Machine-learning estimates, not calculations

{"compound": "Fd-3m YRh2(111) on Cmcm Hf3AlN(010)", "method": "estimated r²SCAN+rVV10", "work of separation [J/m²]": 4.23}
{"compound": "Im-3m W(111) grown on Fm-3m NaF(100)", "method": "estimated r²SCAN+rVV10", "remark": "this method failed a lab check: work of separation", "work of separation [J/m²]": 0.55}
{"compound": "I41/amd WB(001) on P42/mmc PtS(110)", "method": "estimated r²SCAN+rVV10", "remark": "this method failed a lab check: work of separation", "work of separation [J/m²]": 2.28}
{"compound": "Fm-3m Pd(100) grown on Pnnm RuSb2(101)", "method": "estimated r²SCAN+rVV10", "remark": "this method failed a lab check: work of separation", "work of separation [J/m²]": 2.97}
{"compound": "Pa-3 SrN2O6(100) on P4/nmm SmSF(001)", "method": "estimated r²SCAN+rVV10", "work of separation [J/m²]": 0.34}
{"compound": "Fm-3m TaN(100) grown on P-3m1 ZrTe2(0001)", "method": "estimated r²SCAN+rVV10", "work of separation [J/m²]": 0.99}
{"compound": "Fd-3m ZrMo2(100) grown on Fm-3m CdO(100)", "method": "estimated r²SCAN+rVV10", "remark": "this method failed a lab check: work of separation", "work of separation [J/m²]": 3.14}
{"compound": "Pm-3m ScAl3(100) on P63/mmc Ti2InN(0001)", "method": "estimated r²SCAN+rVV10", "work of separation [J/m²]": 3.93}